Estimates, from a fitted model

For each compound: ML-estimated band-gap energy [electron volts]; ML-estimated highest phonon frequency [meV]; ML-estimated mean atomic volume [Å³ per atom]; ML-estimated low-frequency dielectric constant; ML-estimated Debye θ [kelvin]
Cu2CdGeS2.26Te1.74, 1.41 43.6 23.1 12.6 235
nickel cobalt iodide Ni0.6Co0.4I2, 2.27 29.7 30.3 7.0 133
barium samarium oxide BaSm2O4, 4.72 69.7 16.57 21.6 359
MgZrMo2.82W0.18O12, 3.43 126 16.23 9.7 355
K0.992Lu1.096Gd0.024Tm0.006O2, 5.79 65.3 15.42 12.6 377
GaSbO3, 3.49 91.5 14.70 10.8 313
neodymium chromium selenide NdCrSe3 [No. 62], 0.71 32.3 21.6 20.5 272
praseodymium titanium iron oxide Pr3Ti5Fe15O37, 1.81 93.4 11.00 29.4 538
ErP0.98As0.02S4, 3.00 71.8 22.7 9.6 265
cobalt indium oxide Co2.8In0.2O4, 1.44 82.5 9.42 12.9 522
Cs2Hg3Te2I12, 1.98 22.4 42.9 12.6 95.8
Cl14Re2Zn3, 2.07 49.5 25.0 5.6 176
AgYZnS3, 2.51 40.2 20.9 13.1 268
lanthanum zinc selenide La2ZnSe4, 1.99 29.2 25.8 17.6 230
Ba1.88Sr0.12MgGe2O7, 5.27 107 16.16 8.7 371
NiNbO3, 2.35 96.2 10.80 18.3 460